## 4H-SiC channel with an a-LuTaO4 dielectric
ML-r2SCAN with hybrid band edges results
remark: a learned potential made the glass; this method failed a lab check
CBO (barrier for electrons): 0.4 eV

## 4H-SiC channel with an a-Ti0.9Sc0.1O1.95 dielectric
ML-r2SCAN with hybrid band edges results
remark: a learned potential made the glass; this method failed a lab check
CBO (barrier for electrons): -0.4 eV

## InGaP2 channel with an a-Ta0.6Si0.4O2.3 dielectric
ML-r2SCAN with hybrid band edges results
remark: a learned potential made the glass; this method failed a lab check
CBO (barrier for electrons): 1.5 eV

## GaN channel with an a-PrScO3 dielectric
ML-r2SCAN with hybrid band edges results
remark: a learned potential made the glass; this method failed a lab check; 4f levels left out
CBO (barrier for electrons): 1.6 eV

## ML MoSe2 channel with an a-Ti0.6P0.4O2.2 dielectric
ML-r2SCAN with hybrid band edges results
remark: a learned potential made the glass; this method failed a lab check
CBO (barrier for electrons): 0.2 eV

## GaN channel with an a-Nb0.9Ga0.1O2.4 dielectric
ML-r2SCAN with hybrid band edges results
remark: a learned potential made the glass; this method failed a lab check
CBO (barrier for electrons): 0.8 eV

## InP channel with an a-HfTiO4 dielectric
ML-r2SCAN with hybrid band edges results
remark: a learned potential made the glass; this method failed a lab check
CBO (barrier for electrons): 1.7 eV

## InGaSb2 channel with an a-AlLuO3 dielectric
ML-r2SCAN with hybrid band edges results
remark: a learned potential made the glass; this method failed a lab check
CBO (barrier for electrons): 3.0 eV

## GaN channel with an a-Hf0.6In0.4O1.8 dielectric
ML-r2SCAN with hybrid band edges results
remark: a learned potential made the glass; this method failed a lab check
CBO (barrier for electrons): 0.1 eV

## Ga2AsSb channel with an a-Ho0.7Ba0.3O1.16N0.13 dielectric
ML-r2SCAN with hybrid band edges results
remark: a learned potential made the glass; this method failed a lab check; 4f levels left out
CBO (barrier for electrons): 1.9 eV

## Si channel with an a-Sc0.6Ga0.4O1.5 dielectric
ML-r2SCAN with hybrid band edges results
remark: a learned potential made the glass; this method failed a lab check
CBO (barrier for electrons): 1.0 eV

## 4H-SiC channel with an a-Ca0.7B0.3O0.7N0.3 dielectric
ML-r2SCAN with hybrid band edges results
remark: a learned potential made the glass; this method failed a lab check
CBO (barrier for electrons): -0.3 eV

## amorphous Ta1O1.52N0.65 on InGaAs2
ML-r2SCAN with hybrid band edges results
remark: a learned potential made the glass; this method failed a lab check
CBO (barrier for electrons): 1.5 eV

## GaN channel with an a-Ge0.9Zr0.1O1.1 dielectric
ML-r2SCAN with hybrid band edges results
remark: a learned potential made the glass; this method failed a lab check
CBO (barrier for electrons): 1.1 eV

## amorphous Al0.8Si0.2O1.6 on InGaAs2
ML-r2SCAN with hybrid band edges results
remark: a learned potential made the glass; this method failed a lab check
CBO (barrier for electrons): 3.5 eV

## 4H-SiC channel with an a-Ge0.8Ga0.2O1.9 dielectric
ML-r2SCAN with hybrid band edges results
remark: a learned potential made the glass; this method failed a lab check
CBO (barrier for electrons): -0.2 eV

## ML WSe2 channel with an a-Mg0.6La0.4O1.2 dielectric
ML-r2SCAN with hybrid band edges results
remark: a learned potential made the glass; this method failed a lab check
CBO (barrier for electrons): 2.8 eV

## amorphous Dy0.8Nb0.2O1.7 on GaN
ML-r2SCAN with hybrid band edges results
remark: a learned potential made the glass; this method failed a lab check; 4f levels left out
CBO (barrier for electrons): 1.3 eV

## amorphous Ta2O5 on Ga2AsP
ML-r2SCAN with hybrid band edges results
remark: a learned potential made the glass; this method failed a lab check
CBO (barrier for electrons): 0.7 eV

## SiGe channel with an a-Si0.8Ge0.2O2 dielectric
ML-r2SCAN with hybrid band edges, after melting in r2SCAN results
remark: this method failed a lab check
CBO (barrier for electrons): 2.9 eV

## amorphous B1O0.91N0.39 on monolayer MoS2
ML-r2SCAN with hybrid band edges results
remark: a learned potential made the glass; this method failed a lab check
CBO (barrier for electrons): 3.3 eV

## ML WS2 channel with an a-Ta0.8Zr0.2O2.4 dielectric
ML-r2SCAN with hybrid band edges results
remark: a learned potential made the glass; this method failed a lab check
CBO (barrier for electrons): 0.8 eV

## GaN channel with an a-Hf0.9In0.1O1.67P0.19 dielectric
ML-r2SCAN with hybrid band edges results
remark: a learned potential made the glass; this method failed a lab check
CBO (barrier for electrons): 1.6 eV

## 4H-SiC channel with an a-Si0.6Er0.4O1.8 dielectric
ML-r2SCAN with hybrid band edges results
remark: a learned potential made the glass; this method failed a lab check; 4f levels left out
CBO (barrier for electrons): 1.8 eV

## amorphous GeS2 on monolayer MoS2
ML-r2SCAN with hybrid band edges results
remark: a learned potential made the glass; this method failed a lab check
CBO (barrier for electrons): 1.3 eV

## GaSb channel with an a-Ta0.9Y0.1O2.4 dielectric
ML-r2SCAN with hybrid band edges results
remark: a learned potential made the glass; this method failed a lab check
CBO (barrier for electrons): 1.4 eV

## ML MoS2 channel with an a-B0.9P0.1O1.6 dielectric
ML-r2SCAN with hybrid band edges results
remark: a learned potential made the glass; this method failed a lab check
CBO (barrier for electrons): 3.7 eV

## amorphous Ti0.6Hf0.4O1.71N0.19 on GaN
ML-r2SCAN with hybrid band edges results
remark: a learned potential made the glass; this method failed a lab check
CBO (barrier for electrons): 0.7 eV

## GaN channel with an a-Ti2La2O7 dielectric
ML-r2SCAN with hybrid band edges results
remark: a learned potential made the glass; this method failed a lab check
CBO (barrier for electrons): 1.4 eV

## 4H-SiC channel with an a-Nb0.8Si0.2O1.6 dielectric
ML-r2SCAN with hybrid band edges results
remark: a learned potential made the glass; this method failed a lab check
CBO (barrier for electrons): -0.2 eV

## SiGe3 channel with an a-Nb0.7Hf0.3O2.35 dielectric
ML-r2SCAN with hybrid band edges results
remark: a learned potential made the glass; this method failed a lab check
CBO (barrier for electrons): 0.9 eV

## 4H-SiC channel with an a-Sr2La2O5 dielectric
ML-r2SCAN with hybrid band edges results
remark: a learned potential made the glass; this method failed a lab check
CBO (barrier for electrons): -0.4 eV